Estimates from a network trained on simulations for real and hypothetical materials:

We ran ML-HSE06 on Ca2Ru2Ag2C in C2/m and found that its predicted band-gap energy is 0.00 eV.